Properties predicted by machine learning for possibly hypothetical materials (not simulated directly).

At the ML-r²SCAN+rVV10 level, trigonal TiGe4As2O8F10 (P-3, #147) (T = 300 K) shows a κ_lat without phonon-isotope scattering of 3.17 W/(m K).
At the ML-r²SCAN+U level, hexagonal Tb3NiAlO7 (P63, #173) (T = 300 K) shows a κ_lat without phonon-isotope scattering of 2.89 W/(m K).
According to ML-r²SCAN+U, rhombohedral YMn3(BO3)4 (R3, #146) (T = 300 K) has a κ_lat without phonon-isotope scattering of 4.1 W/(m K).
At the ML-r²SCAN+rVV10 level, AgBe3AlTe5 (P1) (temperature: 300) shows an average LTC at 300 K excluding isotope scattering, from r2SCAN Boltzmann transport calculations of 6.5 W/(m K).
At the ML-r²SCAN level, orthorhombic SrMgCd14O16 (Cmcm, #63) shows an average LTC at 300 K excluding isotope scattering, from r2SCAN Boltzmann transport calculations of 4.2 W/(m K).
At the ML-r²SCAN level, tetragonal MoO3 (P-4, #81) shows an average LTC at 300 K excluding isotope scattering, from r2SCAN Boltzmann transport calculations of 4.3 W/(m K).
According to ML-r²SCAN, orthorhombic La3Bi2ZrHO3 (Pmm2, #25) (temperature: 300) has an average LTC at 300 K excluding isotope scattering, from r2SCAN Boltzmann transport calculations of 4.5 W/(m K).
According to ML-r²SCAN, orthorhombic YAlSe3 (Pnma, #62) (temperature: 300) has an average LTC at 300 K excluding isotope scattering, from r2SCAN Boltzmann transport calculations of 1.62 W/(m K).